Compound, Theory, Remark, ε(0)
non-crystalline Sn26.1Mg5In4.7O64.2, ML-DFT (r2SCAN), a learned potential made the glass, 14.4
non-crystalline Sr20.3Si16.8Li6O56.9, ML-DFT (r2SCAN), a learned potential made the glass, 9.7
non-crystalline Ge22.5Zn16.3O61.2, ML-DFT (r2SCAN), a learned potential made the glass, 9.7
"non-crystalline aluminum-nitrogen (51 at.% Al and 49 at.% N, 2.895 g/cc)", ML-DFT (r2SCAN), a learned potential made the glass, 9.1
non-crystalline Hf25.5Sc5.9La3.5O65.1, ML-DFT (r2SCAN), a learned potential made the glass, 20.1
non-crystalline Ta22Ca4.3P2.8B1.9O69, ML-DFT (r2SCAN), a learned potential made the glass, 15.3
non-crystalline Zr20.5W9.6O69.9, ML-DFT (r2SCAN), a learned potential made the glass, 18.1
amorphous 75.4SnO2-14.7SiO2-4.7Ga2O3-5.2ZnO (mol%), ML-DFT (r2SCAN), a learned potential made the glass, 12.9
amorphous Ti47La35B18 oxide, ML-DFT (r2SCAN), a learned potential made the glass, 21.7
amorphous B62Se23S15, ML-DFT (r2SCAN), a learned potential made the glass, 9.6
non-crystalline Lu33.1Ta4.9O62, ML-DFT (r2SCAN), a learned potential made the glass, 16.2
non-crystalline Ca28.2Ge14.5O57.3, ML-DFT (r2SCAN), a learned potential made the glass, 11.7
non-crystalline Si22.1B7.5Nb6.1O51.4N12.9, ML-DFT (r2SCAN), a learned potential made the glass, 6.14
non-crystalline Nb20.6Y7.5Ti3.1O68.8, ML-DFT (r2SCAN), a learned potential made the glass, 22.7
non-crystalline In18.2Ti18.2O63.6, ML-DFT (r2SCAN), a learned potential made the glass, 22.4
non-crystalline Hf20.2Y19.4Ta1.6O29.4N29.4, ML-DFT (r2SCAN), a learned potential made the glass, 22.5
non-crystalline Zr29.6Ba5.6O64.8, ML-DFT (r2SCAN), a learned potential made the glass, 21.3
"non-crystalline gallium-antimony-tellurium (15 at.% Ga, 44 at.% Sb and 41 at.% Te)", ML-DFT (r2SCAN), a learned potential made the glass, 35.3
amorphous Ti44Co38Si18 oxide, ML-DFT (r2SCAN), a learned potential made the glass, 15.9
non-crystalline Ta19.5Si14.7O41.5N24.4, ML-DFT (r2SCAN), a learned potential made the glass, 13.9
"non-crystalline Si:H (55 at.% Si and 45 at.% H, 2.107 g/cc)", ML-DFT (r2SCAN), a learned potential made the glass, 11.6
amorphous Ca59Ba31N10 oxide, ML-DFT (r2SCAN), a learned potential made the glass, 15.3
non-crystalline Zr31.3Te2O66.7, ML-DFT (r2SCAN), a learned potential made the glass, 23.7
non-crystalline Si22.7La12.8O64.5, ML-DFT (r2SCAN), a learned potential made the glass, 10.7
non-crystalline Nb23.5Y7O69.4, ML-DFT (r2SCAN), a learned potential made the glass, 22.1
non-crystalline Y29.5Zr5.8B3.5O61.2, ML-DFT (r2SCAN), a learned potential made the glass, 18.4
"non-crystalline arsenic-antimony-selenium (46 at.% As, 23 at.% Sb and 31 at.% Se)", ML-DFT (r2SCAN), a learned potential made the glass, 21.1
amorphous S66Ta34 oxide, ML-DFT (r2SCAN), a learned potential made the glass, 10.1
non-crystalline Sn23.7Zn6.2Ga5.5In1.1O63.5, ML-DFT (r2SCAN), a learned potential made the glass, 14.3
non-crystalline Si23.1Ge8.3Nb1.7O66.9, ML-DFT (r2SCAN), a learned potential made the glass, 4.45
non-crystalline Si27Ba6.4Al4.1O54.4N8.1, ML-DFT (r2SCAN), a learned potential made the glass, 7.03
non-crystalline Zn36.8In6.1Te3.7O53.4, ML-DFT (r2SCAN), a learned potential made the glass, 13.6